Properties predicted by machine learning for materials that may not exist (not first-principles results).

We ran ML-r2SCAN+rVV10 on Bi(0001) on OsB2(210) (ruthenium diboride structure) (remark: this method failed a lab check) and found that its work of separation W_sep is 1.2 J/m2.
We ran ML-r2SCAN+rVV10 on Al(001) on WO2(100) (tugarinovite structure) (remark: this method failed a lab check) and found that its work of separation W_sep is 1.8 J/m2.
We ran ML-r2SCAN+rVV10 on Al(111) on top of Sr-terminated cubic perovskite-structured SrMoO3(001) (remark: this method failed a lab check) and found that its work of separation W_sep is 1.1 J/m2.
We ran ML-r2SCAN+rVV10 on Ru(0001) on MoSi2(110) (molybdenum disilicide structure) (remark: this method failed a lab check) and found that its work of separation W_sep is 5.1 J/m2.
We ran ML-r2SCAN+rVV10 on Rh(001) on top of X1 oxyorthosilicate-structured La2SiO5(−101) (remark: this method failed a lab check) and found that its work of separation W_sep is 1.4 J/m2.
When Cu(001) on YSi(010) (CrB structure) is calculated with ML-r2SCAN+rVV10 (remark: this method failed a lab check), the work of separation W_sep is 2.4 J/m2.
We ran ML-r2SCAN+rVV10 on NiAl(110) on top of orthorhombic perovskite-structured LaInO3(100) (remark: this method failed a lab check) and found that its work of separation W_sep is 1.8 J/m2.
We ran ML-r2SCAN+rVV10 on Re(0001) on top of rock salt-structured HfN(110) (remark: this method failed a lab check) and found that its work of separation W_sep is 4.2 J/m2.
We ran ML-r2SCAN+rVV10 on Zn(0001) on top of TiSi-terminated Mn5Si3-structured Ti5Si3(0001) (remark: this method failed a lab check) and found that its work of separation W_sep is 2.3 J/m2.
We ran ML-r2SCAN+rVV10 on Ta(110) on top of W-terminated CuAl2-structured W2B(001) (remark: this method failed a lab check) and found that its work of separation W_sep is 5.8 J/m2.
We ran ML-r2SCAN+rVV10 on Bi(0001) on top of rutile-structured IrO2(110) (remark: this method failed a lab check) and found that its work of separation W_sep is 1.6 J/m2.
When Bi(0001) on PbWO4(101) (scheelite structure) is calculated with ML-r2SCAN+rVV10 (remark: this method failed a lab check), the work of separation W_sep is 0.3 J/m2.
When Pd(111) on B-ended YB2(0001) (aluminium diboride structure) is calculated with ML-r2SCAN+rVV10 (remark: this method failed a lab check), the work of separation W_sep is 4.9 J/m2.
We ran ML-r2SCAN+rVV10 on Tl(0001) on TeO2(100) (paratellurite structure) (remark: this method failed a lab check) and found that its work of separation W_sep is 0.4 J/m2.
We ran ML-r2SCAN+rVV10 on AgMg(110) on top of rock salt-structured BaO(001) (remark: this method failed a lab check) and found that its work of separation W_sep is 0.7 J/m2.
When CuPd(110) on CaSnO3(001) (orthorhombic perovskite structure) is calculated with ML-r2SCAN+rVV10 (remark: this method failed a lab check), the work of separation W_sep is 1.5 J/m2.
We ran ML-r2SCAN+rVV10 on Tl(0001) on top of baryte-structured BaSO4(001) (remark: this method failed a lab check) and found that its work of separation W_sep is 0.3 J/m2.
We ran ML-r2SCAN+rVV10 on Na(110) on top of rock salt-structured ZrC(001) (remark: this method failed a lab check) and found that its work of separation W_sep is 0.9 J/m2.
We ran ML-r2SCAN+rVV10 on Ni(001) on top of tungsten carbide-structured MoC(10−11) (remark: this method failed a lab check) and found that its work of separation W_sep is 4.3 J/m2.
We ran ML-r2SCAN+rVV10 on Hf(0001) on TiO2(101) (anatase structure) (remark: this method failed a lab check) and found that its work of separation W_sep is 2.6 J/m2.
We ran ML-r2SCAN+rVV10 on Cu(111) on Ti2N(110) (anti-rutile structure) (remark: this method failed a lab check) and found that its work of separation W_sep is 3.0 J/m2.
We ran ML-r2SCAN+rVV10 on TiAl(101) on top of Si-terminated W5Si3-structured W5Si3(110) (remark: this method failed a lab check) and found that its work of separation W_sep is 3.5 J/m2.
When TiAl(101) on top of BaO-terminated cubic perovskite-structured BaTiO3(001) is calculated with ML-r2SCAN+rVV10 (remark: this method failed a lab check), the work of separation W_sep is 1.0 J/m2.
When Sb(0001) on top of delafossite-structured PtCoO2(11−20) is calculated with ML-r2SCAN+rVV10 (remark: this method failed a lab check), the work of separation W_sep is 1.1 J/m2.